Surrogate-model predictions for known or invented materials (not first-principles results):

Calculations on olivine LiInGeO4 with ML-r2SCAN meta-GGA yield a CB1–CB2 separation of 1.75 eV.